According to ML-r2SCAN meta-GGA, Pd3Ag2Cl8 (space group No. 2) has a cohesive energy E_c of 2.83 eV per atom.
According to ML-HSE06 hybrid DFT, CaSr3GeTeO9 (space group No. 149) has a D_calc of 5.28 g/cm³.
According to ML-r2SCAN+rVV10, Ca9Er4Bi6Te3Rh4 (space group No. 13) has a cohesive energy E_c of 4.33 eV per atom.
According to ML-r2SCAN shifted to the HSE06 gap, Ba5Ge2N6 (space group No. 19) has a birefringence Δn at long wavelengths of 0.037.
According to ML-r2SCAN+U, KUP2O8 (space group No. 148) has an electron DOS effective mass of 13.9 m0.
According to ML-r2SCAN+rVV10, a cubic SrSe(100)/orthorhombic ThS2(011) stack has an interfacial dipole shift of -0.97 eV.
According to ML-r2SCAN meta-GGA, RhPdSn3AlZr2 (space group No. 1) has a formation energy with SOC of -0.62 eV per atom.
According to ML-r2SCAN+U+rVV10 shifted to the HSE06 gap, Nb2OF7 (space group No. 7) has an α_dir(589 nm) of 2.2 per μm.